# Learned estimates of DFT results (not calculations)

[ML-r2SCAN+U] Ba3V3CrF16 (space group Pnnm), at 300 K: wavenumber below which vibrational modes carry 90% of the heat current = 190 cm^-1